Predictions of a model fitted to DFT for materials that may not exist.

Calculations on a substitutional Cl impurity at the O site (Cl_O) in tilasite (CaMg(AsO4)F) with ML-r²SCAN with HSE06 band edges (remark: further charges may be stable) yield a transition level ε(0/-1) measured from the VBM of 4.20 eV.

With ML-r²SCAN with HSE06 band edges, we obtain for a substitutional Ta impurity at the Mo site (Ta_Mo) in Zn3Mo2O9 [P2_1/m, monoclinic] (remark: further charges may be stable) a transition level ε(0/-1) measured from the VBM of 1.10 eV.

Calculations on Y on Al's site in Al2SiO5 [P-1] with ML-HSE06 (remark: further charges may be stable) yield a transition level ε(0/-1) measured from the VBM of 7.32 eV.

With ML-r²SCAN with HSE06 band edges, we obtain for a substitutional F impurity at the Te site (F_Te) in BeTe [P6_3mc, hexagonal] (remark: further charges may be stable) a transition level ε(0/-1) measured from the VBM of 1.86 eV.

Calculations on F on Se's site in Ag2GaAlSe4 [I-4] with ML-DD-RSH-CAM (remark: further charges may be stable) yield a transition level ε(0/-1) measured from the VBM of 1.68 eV.

Calculations on a substitutional Mg impurity at the Y site (Mg_Y) in Y2Ge2O7 [Fd-3m, cubic] with ML-r²SCAN with HSE06 band edges (remark: further charges may be stable) yield a transition level ε(0/-1) measured from the VBM of 1.18 eV.

With ML-HSE06, we obtain for a substitutional Li impurity at the Mg site (Li_Mg) in Ag2MgGeO4 [I-4, tetragonal] (remark: further charges may be stable) a transition level ε(0/-1) measured from the VBM of 0.58 eV.

With ML-r²SCAN with HSE06 band edges, we obtain for V on Si's site in Ag2SiSe3 [P21/c] (remark: further charges may be stable) a transition level ε(0/-1) measured from the VBM of 1.03 eV.

Calculations on the Zn vacancy (V_Zn) in ZnSb [Pbca, orthorhombic] with ML-r²SCAN with HSE06 band edges (remark: further charges may be stable) yield a transition level ε(0/-1) measured from the VBM of 0.00 eV.

Calculations on As on Ga's site in InGa3As4 [P-43m] with ML-r²SCAN with HSE06 band edges (remark: further charges may be stable) yield a transition level ε(0/-1) measured from the VBM of 1.35 eV.

Calculations on interstitial I (I_i) in BaPbI6 [R-3, rhombohedral] with ML-r²SCAN with HSE06 band edges (remark: further charges may be stable) yield a transition level ε(0/-1) measured from the VBM of 0.98 eV.

Calculations on a substitutional N impurity at the S site (N_S) in ZrS3 [P2_1/m, monoclinic] with ML-DD-RSH-CAM (remark: further charges may be stable) yield a transition level ε(0/-1) measured from the VBM of 1.47 eV.

With ML-r²SCAN+rVV10 with HSE06 band edges, we obtain for a substitutional vanadium impurity at the Tm site in Sr2TmNbO6 [Imm2, orthorhombic] (remark: further charges may be stable; 4f levels left out) a transition level ε(0/-1) measured from the VBM of 3.78 eV.

With ML-HSE06, we obtain for a C-on-Au antisite (C_Au) in C7H8AuBrN2 [P-1, triclinic] (remark: further charges may be stable) a transition level ε(0/-1) measured from the VBM of 3.09 eV.

With ML-r²SCAN with HSE06 band edges, we obtain for the Se vacancy (V_Se) in LiBSe2 [I-42d, tetragonal] (remark: further charges may be stable) a transition level ε(0/-1) measured from the VBM of 2.17 eV.

With ML-DD-RSH-CAM, we obtain for Ni on Ga's site in Ga2SiS [I-42d] (remark: further charges may be stable) a transition level ε(0/-1) measured from the VBM of 0.85 eV.

Calculations on a substitutional Li impurity at the Zn site (Li_Zn) in Zn3Te2Se [Cc, monoclinic] with ML-DD-RSH-CAM (remark: further charges may be stable) yield a transition level ε(0/-1) measured from the VBM of 0.03 eV.

Calculations on a P-on-In antisite (P_In) in InAl2P3 [Cc, monoclinic] with ML-DD-RSH-CAM (remark: further charges may be stable) yield a transition level ε(0/-1) measured from the VBM of 2.21 eV.

Calculations on a substitutional Mg impurity at the Al site (Mg_Al) in ZnAlSbTe [R3m, rhombohedral] with ML-HSE06 (remark: further charges may be stable) yield a transition level ε(0/-1) measured from the VBM of 0.03 eV.

Calculations on the Se vacancy (V_Se) in CaYAgSe3 [Cmcm, orthorhombic] with ML-DD-RSH-CAM (remark: further charges may be stable) yield a transition level ε(0/-1) measured from the VBM of 2.33 eV.

Calculations on a substitutional Mn impurity at the Te site (Mn_Te) in Bi3AsTe6 [Pm, monoclinic] with ML-HSE06 (remark: further charges may be stable) yield a transition level ε(0/-1) measured from the VBM of 0.20 eV.

With ML-DD-RSH-CAM, we obtain for the Te vacancy (V_Te) in InSbTe3 [Pnma, orthorhombic] (remark: further charges may be stable) a transition level ε(0/-1) measured from the VBM of 0.65 eV.

With ML-HSE06, we obtain for a substitutional N impurity at the O site (N_O) in CuInW2O8 [C2/c, monoclinic] (remark: further charges may be stable) a transition level ε(0/-1) measured from the VBM of 0.32 eV.

Calculations on a substitutional Ni impurity at the Hg site (Ni_Hg) in Li2HgSiTe4 [I-42m, tetragonal] with ML-r²SCAN+rVV10 with HSE06 band edges (remark: further charges may be stable) yield a transition level ε(0/-1) measured from the VBM of 1.14 eV.

With ML-r²SCAN with HSE06 band edges, we obtain for the N vacancy (V_N) in C12H6N2S3 [P-1, triclinic] (remark: further charges may be stable) a transition level ε(0/-1) measured from the VBM of 1.93 eV.

Calculations on a substitutional Ni impurity at the O site (Ni_O) in ZnWO3F2 [Cmcm, orthorhombic] with ML-r²SCAN with HSE06 band edges (remark: further charges may be stable) yield a transition level ε(0/-1) measured from the VBM of 4.20 eV.

Calculations on a substitutional C impurity at the N site (C_N) in Mg2NbN3 [C2/c, monoclinic] with ML-HSE06 (remark: further charges may be stable) yield a transition level ε(0/-1) measured from the VBM of 0.48 eV.

With ML-HSE06, we obtain for a substitutional Ni impurity at the Cu site (Ni_Cu) in Cu2Al2SeS3 [C2, monoclinic] (remark: further charges may be stable) a transition level ε(0/-1) measured from the VBM of 2.42 eV.

With ML-r²SCAN with HSE06 band edges, we obtain for the S vacancy (V_S) in Ag2Al2Te3S [C2, monoclinic] (remark: further charges may be stable) a transition level ε(0/-1) measured from the VBM of 1.64 eV.

With ML-r²SCAN with HSE06 band edges, we obtain for interstitial O (O_i) in K4PbO4 [P-1, triclinic] (remark: further charges may be stable) a transition level ε(0/-1) measured from the VBM of 2.27 eV.

With ML-DD-RSH-CAM, we obtain for Ge on Sb's site in CdSb [Pbca] (remark: further charges may be stable) a transition level ε(0/-1) measured from the VBM of 0.00 eV.

With ML-HSE06, we obtain for the In vacancy (V_In) in In7AlAs8 [P-42m, tetragonal] (remark: further charges may be stable) a transition level ε(0/-1) measured from the VBM of 0.53 eV.